Surrogate-model predictions for real and hypothetical materials.

ML-r2SCAN+rVV10 gives the Sb8Te21As18 (110) surface (I-43m) a VBM depth below vacuum of 5.09 eV.
ML-r2SCAN+rVV10 gives face-centered cubic Pt (100)/cubic Fe (100) (remark: this method failed a lab check) a W_sep of 5.30 J/m².
ML-HSE06 gives Hg2Cd2GeS6 (Cc) a predicted band gap Eg of 1.86 eV.
ML-r2SCAN+U predicts that SnCo5Fe5CrO16 (P21/m) has a formation energy per atom of -1.60 eV atom⁻¹.
ML-r2SCAN+rVV10 predicts that ordered Mg0.5Cd0.5GeS3 (P63mc) (temperature: 300) has a lattice contribution to the thermal conductivity at 300 K (directional average, single isotope per element, r2SCAN + BTE) of 3.3 W/mK.
ML-r2SCAN+rVV10 gives CsHfSbTe (P4mm) a formation energy per atom of -0.85 eV atom⁻¹.
ML-r2SCAN+rVV10 predicts that a neutral Ge vacancy (VGe) in Ag2GeS3 (P21/c) (under germanium-rich conditions) has a defect formation energy of 2.55 eV.
ML-HSE06 + SOC predicts that InGaSb (12.5% In)/Al0.9375Ga0.0625As0.25Sb0.75 on Al0.3125Ga0.6875As0.75Sb0.25(001) (remark: this method failed a lab check) has a ΔEv (In0.125Ga0.875Sb relative to Al0.9375Ga0.0625As0.25Sb0.75) of 0.71 eV.
ML-r2SCAN gives cesium zinc indium fluoride (CsZnInF6) (Imma) a CBM effective mass of 0.54 mₑ.
ML-GW (G0W0 from r2SCAN) predicts that Li8IrO6 (R-3) has a predicted band gap Eg of 1.74 eV.
ML-r2SCAN+rVV10 predicts that Ba3B2CoO9 (P-3m1) has a compression modulus of 99 GPa.
ML-r2SCAN and r2SCAN+rVV10 predicts that barium platinum telluride (Ba3PtTe2) (Immm) has a low-frequency dielectric constant of 13.8.
ML-r2SCAN+U and HSE06 predicts that CoBiTeO5 (C2/c) has a low-frequency dielectric constant of 25.8.
ML-r2SCAN+rVV10 with HSE06 band edges predicts that Pnma Pd3B(001) on Pbam Pb3O4(100) (remark: this method failed a lab check) has an n-type Schottky barrier of 0.22 eV.
ML-r2SCAN+rVV10 with HSE06 band edges predicts that the cubic FeCo (110)/monoclinic In2Ge2O7 (010) interface (remark: this method failed a lab check) has an n-type Schottky barrier of 0.26 eV.
ML-LDA predicts that a (100) slab of barium beryllium zirconium nitride (BaBe6Zr3N12) (F-43m) has a surface energy σ of 1.00 J/m².
ML-r2SCAN gives the (110) surface of SrCuOsO5 (C2/c) a work function Φ of 4.86 eV.
ML-r2SCAN gives AuTi3CN (P-3m1) a formation energy per atom of -1.17 eV atom⁻¹.
ML-HSE06+D3 predicts that C26H32N2O13 (C2) has a predicted band gap Eg of 4.40 eV.
ML-r2SCAN+rVV10 gives Im-3m Cs(110) on R-3m RbHoSe2(10-14) (remark: this method failed a lab check) a W_sep of 0.26 J/m².
ML-r2SCAN+rVV10 gives ZrOCl (2L) (remark: this method failed a lab check) a work of separation W_sep of 0.230 J/m².
ML-HSE06 gives gadolinium tin oxide (Gd3Sn3O8) (Cmcm) a predicted band gap Eg of 0.05 eV.
ML-HSE06 gives TiGdSiO5 (Pbam) a high-frequency dielectric constant of 3.81.
ML-r2SCAN+rVV10 with HSE06 band edges gives cubic Li2Te (110)/NaCl-type TmN (100) (remark: 4f levels left out) a ΔEv (Li2Te relative to TmN) of -0.50 eV.